Estimates for ideal, clean interfaces

ML-r2SCAN+rVV10 predicts that hexagonal strontium (10-10) on η′-Cu6Sn5 (001) has an interface separation energy of 1.78 J/m².
ML-r2SCAN+rVV10 predicts that orthorhombic LaRh (001) on hexagonal cobalt (0001) has an interface separation energy of 2.74 J/m².